1. ZnSn4 (#125): ML-DFT-r2SCAN R(550 nm) 83.3 %
2. La4Bi2SbTe (Imma): ML-r²SCAN+rVV10 real part of the relative permittivity at 633 nm 10.0